Estimates, from a fitted model

fwiw the ML-estimated fundamental gap of Sm2SrS4 is 1.08 eV
fwiw the ML-estimated fundamental gap of Pbcm Al₃Sn₅N₉Te is 2.54 eV
fwiw the ML-estimated fundamental gap of Rb₂In₂Sb₁.₈As₁.₂ is 1.36 eV
fwiw the ML-estimated fundamental gap of K₀.₉Tl₀.₁CeInSe₄ is 2.34 eV
fwiw the ML-estimated fundamental gap of KRb₂InBr₆ is 3.55 eV
fwiw the ML-estimated fundamental gap of Cu₀.₈₈Ag₀.₁GaTe₂ is 1.14 eV
fwiw the ML-estimated fundamental gap of Ca₂ZnTeO₆ is 4.19 eV
fwiw the ML-estimated fundamental gap of Sr2PBrO4 is 6.26 eV
fwiw the ML-estimated fundamental gap of K₂GeTeO₆ is 3.82 eV
fwiw the ML-estimated fundamental gap of Cs₅La₃Cd₂Te₃S₆ is 2.18 eV
fwiw the ML-estimated fundamental gap of Nd5Zr2V3O19 is 3.48 eV
fwiw the ML-estimated fundamental gap of Rb2CrS10 is 1.60 eV
fwiw the ML-estimated fundamental gap of Ba₀.₀₅₈₉Pb₀.₅₃₀₁Cd₀.₂₉₂Sr₀.₁₁₉F₂ is 5.53 eV
fwiw the ML-estimated fundamental gap of La₂Zr₁.₃Sn₀.₇S₇ is 1.63 eV
fwiw the ML-estimated fundamental gap of Pa3̄ Sn₀.₀₆Si₀.₉₄P₂ is 2.29 eV
fwiw the ML-estimated fundamental gap of P6₃/mmc SrMnH₉ is 2.46 eV